Sr4Bi2O in C2 by ML-r²SCAN and r²SCAN+rVV10 -> static dielectric constant ε_0 20
Mg2O(SO4) in C2/m by ML-r²SCAN -> static dielectric constant ε_0 6.3
Ca2Al2Se2S3 in Pnma, No. 62 by ML-r²SCAN and r²SCAN+rVV10 -> static dielectric constant ε_0 10
anti-La2O3-type magnesium nitride by ML-r²SCAN -> static dielectric constant ε_0 15
Cs3Co2F9 in C2/c, No. 15 by ML-r²SCAN+U and HSE06 -> static dielectric constant ε_0 7
B2SeS2 in I-4, No. 82 by ML-r²SCAN and r²SCAN+rVV10 -> static dielectric constant ε_0 8
SrMo2O7 in P-1 by ML-r²SCAN -> static dielectric constant ε_0 11
Ag2ZnSiTe4 in I-42m, No. 121 by ML-r²SCAN and r²SCAN+rVV10 -> static dielectric constant ε_0 12
C6H10N2S2 in C2/c by ML-r²SCAN and r²SCAN+rVV10 -> static dielectric constant ε_0 4.2
SO(OH)2 in P-1 by ML-r²SCAN+U+rVV10 and HSE06 -> static dielectric constant ε_0 4.8
Ti6Zn9Pb4Se10S15 in P-3, No. 147 by ML-HSEsol -> static dielectric constant ε_0 30
SrMnGe in P4/nmm, No. 129 by ML-r²SCAN+U and HSE06 -> static dielectric constant ε_0 21
Al2TeS4 in I4/m by ML-r²SCAN and r²SCAN+rVV10 -> static dielectric constant ε_0 15
Cd3ZnTe4 in P-43m by ML-r²SCAN+rVV10 -> static dielectric constant ε_0 11
NiGe2W4SO16 in Pbcn, No. 60 by ML-r²SCAN+U and HSE06 -> static dielectric constant ε_0 16
Mg3CdTe4 in P-43m, No. 215 by ML-r²SCAN and r²SCAN+rVV10 -> static dielectric constant ε_0 8
CaAl2GeN4 in I-42m, No. 121 by ML-r²SCAN -> static dielectric constant ε_0 10
Pb3SnSe4 in Pm by ML-r²SCAN -> static dielectric constant ε_0 48
CdUS4 in Cmmm, No. 65 by ML-r²SCAN -> static dielectric constant ε_0 19
TaBiO4 in P21/c by ML-r²SCAN -> static dielectric constant ε_0 79
Sn3NiO4 in Pm-3m, No. 221 by ML-PBEsol+U -> static dielectric constant ε_0 40
Ru2Ge3 in Pbcn by ML-r²SCAN -> static dielectric constant ε_0 77
Ca3Sb2 in P213 by ML-r²SCAN -> static dielectric constant ε_0 18
CaAg2TiSe4 in I-42m, No. 121 by ML-r²SCAN -> static dielectric constant ε_0 11
Rb4IrF6 in R-3c by ML-r²SCAN -> static dielectric constant ε_0 6.1
Rb4TlSn8TeBr3I16 in P1, No. 1 by ML-HSEsol -> static dielectric constant ε_0 30
Cd2HgZnTe4 in I-42m, No. 121 by ML-r²SCAN and r²SCAN+rVV10 -> static dielectric constant ε_0 13
Ta2W2O11 in P-1, No. 2 by ML-HSEsol -> static dielectric constant ε_0 39
Al3AsP3H3 in Cmc21, No. 36 by ML-HSEsol -> static dielectric constant ε_0 8
Lu3Ta3Si2Sn4Se24 in I-4m2 by ML-r²SCAN -> static dielectric constant ε_0 14
Li3Mg2NbN4 in C2/c, No. 15 by ML-HSE -> static dielectric constant ε_0 12
cadmium metaphosphate in C2/c, No. 15 by ML-HSE -> static dielectric constant ε_0 6.0